ML-r2SCAN+rVV10 gives amorphous zirconium aluminum hafnium oxynitride (Zr$_{0.4}$Al$_{0.39}$Hf$_{0.21}$O$_{0.94}$N$_{0.576}$) (remark: a learned potential made the glass) a ρ of 5.8 g/cc.

ML-r2SCAN+rVV10 predicts that amorphous Si$_{0.58}$B$_{0.15}$Na$_{0.14}$Ti$_{0.13}$O$_{1.71}$ (remark: a learned potential made the glass) has a ρ of 2.4 g/cc.

ML-r2SCAN+rVV10 gives amorphous Y$_{0.35}$Zr$_{0.35}$La$_{0.3}$O$_{1.68}$ (remark: a learned potential made the glass) a ρ of 5.6 g/cc.

ML-r2SCAN+rVV10 predicts that amorphous Nb$_{0.44}$Mg$_{0.34}$Al$_{0.22}$O$_{1.77}$ (remark: a learned potential made the glass) has a ρ of 4.1 g/cc.

ML-r2SCAN+rVV10 predicts that amorphous Hf77In23 oxynitride with 14% N (remark: a learned potential made the glass) has a ρ of 9.1 g/cc.

ML-r2SCAN+rVV10 predicts that amorphous Si36P30Al29Zr5 oxide (remark: a learned potential made the glass) has a ρ of 2.5 g/cc.

ML-r2SCAN+rVV10 gives amorphous La$_{0.63}$Te$_{0.37}$O$_{1.69}$ (remark: a learned potential made the glass) a ρ of 5.9 g/cc.

ML-r2SCAN+rVV10 predicts that amorphous Sn50Ga21In18Nd11 oxide (remark: a learned potential made the glass) has a ρ of 6.5 g/cc.